Surrogate-model predictions

4H-SiC in P63mc, defect pair of Cu in an interstitial position and a vanadium-on-Si substitution by surrogate HSE06 (remark: shallow levels aren't counted) → E(-/0) - E_VBM 3.01 eV